Estimates, from a fitted model

Columns: ML-estimated band gap [eV]; ML-estimated heat of formation [eV/atom]
GeSe0.99As0.01 = 1.17 -0.28
HfS₁.₇₁Te₀.₂₉ = 1.09 -1.66
Al₂O₂.₈₂Se₀.₁₈ = 6.43 -3.36
V₀.₈P₁.₂PtO₆ = 1.90 -1.94
Sr₃Fe₂Se₆O₁₈ = 2.67 -1.69
SiSbSe₂.₈S₀.₂ = 1.33 -0.40
(NH₄)₂CuF₂Br₂ = 2.75 -0.80
potassium mercury selenide (K₂HgSe₂) = 2.38 -0.97
Li₂SiBaS₄ = 4.22 -1.64
Sr₁.₉Ca₀.₁NiWO₆ = 3.16 -2.63
Nb2Tl3S12O (P21/c) = 1.62 -0.63
PbPSe₂Br = 1.86 -0.44
Zn(ClO₃)₂ = 6.94 -0.42
zinc magnesium tungsten oxide (Zn₀.₀₉Mg₀.₉₁WO₄) = 4.10 -2.57
EuTe₀.₅₅Se₀.₃₅S₀.₀₉₆O₀.₀₀₄ = 1.87 -2.09
Ni₀.₉₄Mn₀.₀₆TeO₄ = 2.54 -1.25